Machine-learning estimates, not calculations

[ML-estimated r2SCAN+rVV10] Al(100)/TiW(110) [bcc (110)] junction: separation work = 3.9 J/m^2
[ML-estimated r2SCAN+rVV10] MoN(11-20)/Au(111) junction: separation work = 2.4 J/m^2
[ML-estimated r2SCAN+rVV10] BaMoO3(110)/PaAs(100) junction: separation work = 2.3 J/m^2
[ML-estimated r2SCAN+rVV10] Sb(0001)/Nb5N6(0001) junction: separation work = 1.5 J/m^2
[ML-estimated r2SCAN+rVV10] P63/mcm Hf5Si3(10-10) on Pnma YScO3(100) (remark: this method failed a lab check: work of separation): separation work = 2.5 J/m^2
[ML-estimated r2SCAN+rVV10] Au(111)/BaSnO3(110) junction (remark: this method failed a lab check: work of separation): separation work = 1 J/m^2
[ML-estimated r2SCAN+rVV10] Ta2N(0001)/NiSb(0001) junction: separation work = 4.5 J/m^2
[ML-estimated r2SCAN+rVV10] P6/mmm FeSn(10-10) on Fm-3m K2Pt(111) (remark: this method failed a lab check: work of separation): separation work = 1.2 J/m^2